crystal & space group & functional & ordinary index no at 589 nm (E ⊥ c) \\
\hline
AlCa6P5 & P6_3/mcm & ML-r2SCAN+rVV10 shifted to the HSE06 gap & 3.1 \\
Hg3La2O6 & R-3c & ML-r2SCAN+rVV10 shifted to the HSE06 gap & 2.1 \\
LiLu2AuO2Te2 & P-4m2 & ML-r2SCAN shifted to the HSE06 gap & 3.2 \\
Ag2Cl6NpRb & R3 & ML-r2SCAN+rVV10 shifted to the HSE06 gap & 1.8 \\
FeI3 & P312 & ML-r2SCAN+U+rVV10 shifted to the HSE06 gap & 3.4 \\
BrCl2Fr2IMg & I4mm & ML-r2SCAN shifted to the HSE06 gap with spin–orbit coupling & 1.8 \\
Ca2ClF2I & P4mm & ML-r2SCAN+rVV10 shifted to the HSE06 gap & 1.9 \\
FeGaNiO4 & P4_122 & ML-r2SCAN+U shifted to the HSE06 gap & 2.2 \\
AsO4Tl & I4_1/a & ML-r2SCAN+U shifted to the HSE06 gap & 2.2 \\
LiBaBiCl6 & P312 & ML-r2SCAN+rVV10 shifted to the HSE06 gap & 1.9 \\
BaF6In2 & P-3m1 & ML-r2SCAN shifted to the HSE06 gap & 1.7 \\
NaYS2 & R-3m & ML-r2SCAN+rVV10 shifted to the HSE06 gap & 2.3 \\